Within ML-r2SCAN+rVV10, the cubic ZnTe(110)/tetragonal Pt2Si(101) interface (remark: this method failed a lab check) is found to have a work of separation of 1.24 J/m².

Within ML-r2SCAN+rVV10, amorphous Ti70Sr30 oxide (remark: a learned potential made the glass) is found to have a formation energy of -3.38 eV/atom.

Within ML-r2SCAN, CsBe2(BO3)F2 in P-1 is found to have an electron effective mass of 0.54 m_e.

Within ML-r2SCAN, Pd3As2 in #72 is found to have a plasma frequency of 4.11 eV.